Estimated by a model fitted to DFT

ScAl3 (110) (Pm-3m) on top of FeRh (100) (Pm-3m) by ML-r²SCAN+rVV10 => work of separation 3.9 J/m²
Fm-3m CdO(100) on I4/mmm XeF2(101) by ML-r²SCAN+rVV10 => work of separation 0.4 J/m²
Er2O2Se (0001) (P-3m1) on top of Pr2O3 (0001) (P-3m1) by ML-r²SCAN+rVV10 => work of separation 2.7 J/m²
Hf3AlN (001) (Cmcm) on top of ScRh3 (110) (Pm-3m) by ML-r²SCAN+rVV10 => work of separation 4.79 J/m²
Pm-3m PrMg(100) on Pm-3m YB6(110) by ML-r²SCAN+rVV10 => work of separation 3.29 J/m²
film of Pb (111) on Ta2O5 (100) (B-type pentoxide type) by ML-r²SCAN+rVV10 (remark: this method failed a lab check: a work of adhesion's change between two substrates) => work of separation 0.41 J/m²
Cu2GeTe3 (010) (Imm2) on top of BaSnO3 (100) (Pm-3m) by ML-r²SCAN+rVV10 (remark: this method failed a lab check: work of separation) => work of separation 0.59 J/m²
TbN (100) (Fm-3m) on top of BaZnF4 (010) (Cmc2_1) by ML-r²SCAN+rVV10 => work of separation 0.75 J/m²
TiRe (111) (Pm-3m) on top of AuSn (0001) (P6_3/mmc) by ML-r²SCAN+rVV10 => work of separation 4.43 J/m²
I4/mmm In(001) on Pa-3 RuSe2(100) by ML-r²SCAN+rVV10 (remark: this method failed a lab check: work of separation) => work of separation 1.26 J/m²
Im-3m Ta(110) on Pnma GdScO3(100) by ML-r²SCAN+rVV10 (remark: this method failed a lab check: work of separation) => work of separation 2.41 J/m²
GaS (0001) (P6_3/mmc) on top of SrO (100) (Fm-3m) by ML-r²SCAN+rVV10 => work of separation 0.32 J/m²
TiSi2 (010) (Cmcm) on top of K2PdCl4 (001) (P4/mmm) by ML-r²SCAN+rVV10 (remark: this method failed a lab check: work of separation) => work of separation 1.68 J/m²
LiPd (10-10) (P-6m2) on top of Ta2C (0001) (P-3m1) by ML-r²SCAN+rVV10 => work of separation 4.25 J/m²
P-6m2 MoP(10-10) on Pnma Co2Si(001) by ML-r²SCAN+rVV10 => work of separation 3.11 J/m²
Be (0001) (P6_3/mmc) on top of ScPd3 (110) (Pm-3m) by ML-r²SCAN+rVV10 => work of separation 3.76 J/m²